Surrogate-model predictions

We ran ML-estimated r2SCAN meta-GGA on vanadium migration by the interstitial mechanism in SiC in F-43m (3C, charge +2) and found that its migration barrier is 2.71 eV.

When a complex of an Al atom occupying a Hf lattice site and a Hf vacancy defect (Al_Hf–Vac_Hf) in orthorhombic HfO2 in No. 29 is calculated with ML-estimated HSE06 hybrid DFT (remark: shallow levels aren't counted), the (1-/2-) charge transition level above the VBM is 1.95 eV.

When a complex of a Ge atom occupying a Hf lattice site and a W atom occupying a Hf lattice site (Ge_Hf–W_Hf) in monoclinic HfZrO4 in No. 7 (an ordered alloy) is calculated with estimated HSE06 hybrid DFT, the binding energy E_b (Fermi level at the host's own trapped hole's level, positive = bound) is 0.16 eV.

We ran surrogate HSE06 hybrid DFT on a complex of a Se atom occupying a N lattice site and a W atom occupying a Ga lattice site (Se_N–W_Ga) in wurtzite GaN (remark: shallow levels aren't counted) and found that its (3+/2+) charge transition level above the VBM is 1.13 eV.

When migration of the Nb_Si–Vac_Si pair in diamond-cubic Si (neutral) is calculated with ML-r2SCAN meta-GGA, the migration barrier is 2.08 eV.

When Sc on Zr's site next to Zn on Zr's site in monoclinic ZrO2 in P21/c is calculated with estimated HSE06 hybrid DFT (remark: shallow levels aren't counted), the (0/1-) charge transition level below the CBM is 4.23 eV.

When migration of the As_In–Vac_In pair in bixbyite In2O3 (-3 charge state) is calculated with ML-estimated r2SCAN meta-GGA, the migration barrier is 2.35 eV.

When K on Si's site next to O on N's site in beta-Si3N4 in P63/m is calculated with ML-HSE06 hybrid DFT, the binding energy E_b (Fermi energy at the conduction band edge, positive = bound) is -0.92 eV.